Machine-learning estimates for real and hypothetical materials

Crystal; Space group; Method; Remark; Result
PmPd2Tl; Fm-3m; ML-r2SCAN; -; shear modulus of elasticity 23 GPa
a-Al2O3/crystalline TaVN2 interface; -; ML-r2SCAN; a learned potential made the glass; ideal work of separation with unrelaxed surfaces 1.7 J/m^2
Hf2VTe2; I4/mmm; ML-PBEsol; -; resistivity ρ at 300 K 45 μΩ·cm
LiMg7Ti8O24; R3; ML-r2SCAN+U; -; shear modulus of elasticity 78 GPa